Output of a DFT surrogate for known or invented materials (not calculations):

1. Nd3NiGeSe7 (space group P6_3): ML-HSE electronic polarisability 52.2 Å³ per formula unit
2. SrCa2W2SO12 (space group I4_1/a): ML-HSE electronic polarisability 23.3 Å³ per formula unit
3. CaY6Ta2Nb6O23 (space group R-3): ML-r²SCAN and HSE06 electronic polarisability 64.1 Å³ per formula unit
4. GaSeF5 (space group Pnma): ML-r²SCAN and r²SCAN+rVV10 electronic polarisability 7.6 Å³ per formula unit
5. Sr2Tm9Al3GeO21 (space group Cm): ML-HSE electronic polarisability 46.3 Å³ per formula unit
6. Mg2WO5 (space group C2): ML-HSE electronic polarisability 10.5 Å³ per formula unit
7. SnW2O8 (space group P2/c): ML-HSE electronic polarisability 16.5 Å³ per formula unit
8. Zn2TiO4 (space group Pbca): ML-r²SCAN electronic polarisability 10.5 Å³ per formula unit
9. CaAsS (space group Pca2_1): ML-HSE electronic polarisability 11.5 Å³ per formula unit
10. LaFe3O6 (space group C2/m): ML-r²SCAN+U electronic polarisability 17.2 Å³ per formula unit
11. K3La(AsSe4)2 (space group P2_1): ML-r²SCAN electronic polarisability 58.1 Å³ per formula unit
12. Ca3Ti2O7 (space group Imm2): ML-HSE electronic polarisability 18.2 Å³ per formula unit
13. AgZnPO4 (space group P2_1): ML-HSE electronic polarisability 8.6 Å³ per formula unit
14. NaMgMnFeF10 (space group Cmcm): ML-r²SCAN+U and HSE06 electronic polarisability 11.6 Å³ per formula unit
15. Sr2CaAs6O18 (space group Pmna): ML-r²SCAN electronic polarisability 36.3 Å³ per formula unit
16. Zn4Mo2O9 (space group C2/c): ML-r²SCAN+U and HSE06 electronic polarisability 23.1 Å³ per formula unit
17. Sr3InLaO6 (space group R-3c): ML-r²SCAN and HSE06 electronic polarisability 19.4 Å³ per formula unit
18. CaFeAsO (space group P63mc): ML-HSE electronic polarisability 12.1 Å³ per formula unit
19. Ba2LaInO5 (space group Cmc21): ML-r²SCAN and r²SCAN+rVV10 electronic polarisability 19.9 Å³ per formula unit
20. Eu4AsPH2O10 (space group Fdd2): ML-r²SCAN+U and HSE06 electronic polarisability 24.0 Å³ per formula unit
21. La3AuSnSe7 (space group P6_3): ML-r²SCAN electronic polarisability 57.5 Å³ per formula unit
22. BiAs3O9 (space group P-1): ML-HSE electronic polarisability 18.7 Å³ per formula unit
23. RaCo2(PO4)2 (space group P-3): ML-r²SCAN+U and HSE06 electronic polarisability 17.5 Å³ per formula unit
24. AuRu2O3F6 (space group Cm): ML-HSE electronic polarisability 25.0 Å³ per formula unit
25. In3BN4 (space group Cm): ML-HSE electronic polarisability 15.6 Å³ per formula unit
26. Ho2BrO4(PO4) (space group I-4m2): ML-r²SCAN electronic polarisability 17.7 Å³ per formula unit
27. TiSnO3 (space group R-3): ML-r²SCAN and r²SCAN+rVV10 electronic polarisability 10.8 Å³ per formula unit
28. NaCoPO4 (space group P21/c): ML-HSE electronic polarisability 7.6 Å³ per formula unit
29. MgZnPdF6 (space group P-31c): ML-r²SCAN and HSE06 electronic polarisability 8.6 Å³ per formula unit
30. CrCuNpO6 (space group P4_2nm): ML-HSE electronic polarisability 16.4 Å³ per formula unit
31. Ca2Au2O5 (space group P222_1): ML-r²SCAN electronic polarisability 17.1 Å³ per formula unit
32. Na4Li2Ta3Ag3Te4S8 (space group C2/m): ML-r²SCAN and r²SCAN+rVV10 electronic polarisability 69 Å³ per formula unit